Rough figures, taken from calculations and perturbed at random.

Turning to the (P_Si–Al_Si) defect complex in 4H-carborundum, the approximate HSE06 binding energy (positive if they attract) (between neutral defects) amounts to about 3.5 eV.
The approximate HSE06 number for the binding energy (positive if they attract) (between neutral defects) of the (S_O–P_Si) defect complex in quartz (silicon(IV) oxide) (No. 154) is about 1.1 eV.
The short answer is that the approximate HSE06 binding energy (positive if they attract) (between neutral defects) for N on C's site next to a vacancy of Si in 4H-SiC (P63mc) (remark: N_C–v_Si can rearrange into a lower defect; v_Si can rearrange into a lower defect) is about 3.53 eV.
Result for the (O_N–Ge_Al) defect complex in aluminium nitride, approximate HSE06 level, binding energy (positive if they attract) (between neutral defects): 2.82 eV.
Checked the approximate HSE06 binding energy (positive if they attract) (between neutral defects) for the (Y_Al–Cl_O) defect complex in corundum (aluminum(III) oxide) and got about 0.61 eV.
The approximate HSE06 result for the binding energy (positive if they attract) (between neutral defects) of the (Zn_Al–Si_Al) defect complex in aluminium nitride is 5.59 eV.
For Hf on Si's site next to S on O's site in α-quartz SiO2 (P3221), the binding energy (positive if they attract) (between neutral defects) expected from approximate HSE06 is about -0.2 eV.
In the case of the (Zn_Ga–F_N) defect complex in gallium mononitride, the binding energy (positive if they attract) (between neutral defects) from approximate HSE06 is 3.28 eV.
Approximate HSE06 puts the binding energy (positive if they attract) (between neutral defects) for Sr on La's site next to interstitial H in rhombohedral LaAlO3 (R-3c) at about 5.1 eV.
